Machine-learning estimates, not calculations

When a Ni₃Se₂(011̄2)/TbAs(100) junction is calculated with estimated r2SCAN+rVV10, the interface separation energy is 0.8 J/m^2.

When a ScPd₃(111)/B(101̄1) junction is calculated with estimated r2SCAN+rVV10 (remark: this method failed a lab check: work of separation), the interface separation energy is 3.5 J/m^2.

When an YN(100)/TlBr(100) junction is calculated with estimated r2SCAN+rVV10, the interface separation energy is 0.4 J/m^2.

We ran estimated r2SCAN+rVV10 on a Pd₂₀Te₇(011̄2)/BaZnOS(010) junction (remark: this method failed a lab check: work of separation) and found that its interface separation energy is 0.9 J/m^2.